C17H17NO5 (space group P-1)
functional: ML-r2SCAN+rVV10
hole mass: 11 m_e

Hg2CaSe3 (space group Imm2)
functional: ML-r2SCAN+rVV10
hole mass: 0.9 m_e

SrCaO2 (space group Pbcm)
functional: ML-r2SCAN+rVV10
hole mass: 1.9 m_e

SrK2GeS4 (space group I-42m)
functional: ML-DFT (r2SCAN)
hole mass: 1.7 m_e

Sn4OF6 (space group P212121)
functional: ML-DFT (r2SCAN)
hole mass: 2.6 m_e

ZrHSeBr (space group R3m)
functional: ML-r2SCAN+rVV10
hole mass: 0.8 m_e

CeRbCs2F6 (space group P2_1/c)
functional: ML-r2SCAN+U
hole mass: 48 m_e

TiSc3K3S8 (space group R-3m)
functional: ML-DFT (r2SCAN)
hole mass: 0.6 m_e

RuAlO4 (space group P2_1/c)
functional: ML-DFT (r2SCAN)
hole mass: 2.5 m_e

C7H14MgNaO6 (space group C222_1)
functional: ML-r2SCAN+rVV10
hole mass: 9 m_e

GeSbSe (space group Pnna)
functional: ML-DFT (r2SCAN)
hole mass: 1.2 m_e

EuSrBr4 (space group C2/m)
functional: ML-r2SCAN+rVV10
hole mass: 29 m_e

RbMnCl4·H2O (space group C2/c)
functional: ML-r2SCAN+U
hole mass: 5 m_e

Mn3As2 (space group Ibam)
functional: ML-r2SCAN+rVV10
hole mass: 0.9 m_e

Ba3LaInO6 (space group R-3c)
functional: ML-DFT (r2SCAN)
hole mass: 4 m_e

C26H26F2O2Ca (space group C2)
functional: ML-r2SCAN+rVV10
hole mass: 12 m_e

YBa2Sb3Te8 (space group P2_1/m)
functional: ML-r2SCAN+rVV10
hole mass: 0.5 m_e

RbPSeTe2 (space group Immm)
functional: ML-r2SCAN+rVV10
hole mass: 0.5 m_e

Na2BaZrF8 (space group I-4)
functional: ML-DFT (r2SCAN)
hole mass: 14 m_e

NbNa2CsO4 (space group Cm)
functional: ML-DFT (r2SCAN)
hole mass: 9 m_e

TlCsI4 (space group P2_1/c)
functional: ML-r2SCAN+rVV10
hole mass: 1.7 m_e

C15H12F2Tm2Se3 (space group Cc)
functional: ML-r2SCAN+rVV10
hole mass: 5 m_e

Li4SiGeS6 (space group C2/m), carriers: holes
functional: ML-HSE06 with spin-orbit coupling where it matters, averaged at 300 K, over all directions
mean hole mass in HSE06: 1.3 mₑ

CrPdLaO6 (space group P-31c)
functional: ML-DFT (r2SCAN)
hole mass: 5 m_e

RuSnCu2Zr2O10 (space group R-3c)
functional: ML-DFT (r2SCAN)
hole mass: 4 m_e

HfCuCoS4 (space group P-1)
functional: ML-DFT (r2SCAN)
hole mass: 1.0 m_e

HfRb2Se3 (space group Cmcm)
functional: ML-r2SCAN+rVV10
hole mass: 0.7 m_e

CuGdCaSe3 (space group Pnma)
functional: ML-r2SCAN+rVV10
hole mass: 1.0 m_e

Sc15FeO24 (space group R-3)
functional: ML-DFT (r2SCAN)
hole mass: 11 m_e

VUCs4I3Br9 (space group P6_3)
functional: ML-r2SCAN+U+rVV10
hole mass: 9 m_e

NiCr3Mn2PuSr3O15 (space group C2/m)
functional: ML-r2SCAN+U
hole mass: 4 m_e

MgNaAs3O9 (space group Amm2)
functional: ML-r2SCAN+U
hole mass: 3.0 m_e